Approximate values: calculated results with some random noise added.

In the approximate HSE description of B in place of Al or Ga at the interface of Al0.25Ga0.75N on GaN(0001) (2.85×10¹⁴ per cm²), the bulk-to-interface segregation energy ΔE_seg (GaN bulk reference) is about -0.07 eV.
For the bulk-to-interface segregation energy ΔE_seg (Si0.75Ge0.25 bulk reference) of F as an interstitial at the interface of Si0.75Ge0.25 on Si(001) (0.84×10¹⁴ per cm²) (remark: the alloy is an ordered stand-in), approximate r²SCAN yields about -0.02 eV.
With approximate r²SCAN, the bulk-to-interface segregation energy ΔE_seg (In0.5Ga0.5As bulk reference) for Sn substituting for Al, Ga or In at the In0.5Al0.5As/In0.5Ga0.5As(001) interface (0.72×10¹⁴ cm⁻²) is 0.0 eV.
According to approximate r²SCAN, the bulk-to-interface segregation energy ΔE_seg (Al0.25Ga0.75N bulk reference) for Be replacing Al or Ga at the interface of Al0.25Ga0.75N grown on GaN(0001) (2.85×10¹⁴ cm⁻²) equals about 0.02 eV.
Approximate r²SCAN | the Al0.25Ga0.75As/GaAs(001) heterojunction with an interfacial Cu interstitial (1.56×10¹⁴ cm⁻²) | bulk-to-interface segregation energy ΔE_seg (GaAs bulk reference) | about -0.1 eV
Evaluating the bulk-to-interface segregation energy ΔE_seg (GaN bulk reference) for carbon occupying the nitrogen site at the boundary between the In0.25Ga0.75N layer and the underlying GaN(0001) (2.85×10¹⁴ cm⁻²) with approximate HSE gives -0.23 eV.
Density functional theory with approximate r²SCAN puts the bulk-to-interface segregation energy ΔE_seg (InP bulk reference) for S replacing As or P at the interface of In0.5Al0.5As grown on InP(001) (1.43×10¹⁴ cm⁻²) at about 0.07 eV.
